Output of a DFT surrogate for real and hypothetical materials.

Calculations on La4Ti3O12 (space group P-1) with ML-r²SCAN yield an electron Frohlich coupling of 6. Calculations on Ag2BeSiTe3Se (space group Cm) with ML-r2SCAN+rVV10 and r2SCAN yield an electron Frohlich coupling of 0.23. With ML-r²SCAN, we obtain for tetragonal Cu2 Mg1 S4 Ti1 (space group P-42m) an electron Frohlich coupling of 0.6. Calculations on triclinic Ag2 Ba1 S1 Si1 Te3 (space group P1) with ML-r2SCAN+rVV10 and r2SCAN yield an electron Frohlich coupling of 1.1. Calculations on cubic La2 O7 Pt2 (space group Fd-3m) with ML-r²SCAN yield an electron Frohlich coupling of 1.6. With ML-r2SCAN+rVV10 and r2SCAN, we obtain for monoclinic Ag1 As1 Se3 (space group P21) an electron Frohlich coupling of 0.5. With ML-r2SCAN+rVV10 and r2SCAN, we obtain for orthorhombic Cr1 O3 (space group Ama2) an electron Frohlich coupling of 2.9. With ML-r²SCAN, we obtain for trigonal Cu1 Lu1 S2 (space group P3m1) an electron Frohlich coupling of 1.1.